Neural-network predictions for known or invented materials

Hf3MoN6 [P-1], (010) surface by ML-DFT-r2SCAN → E<sub>vac</sub> − E<sub>VBM</sub> 5.53 eV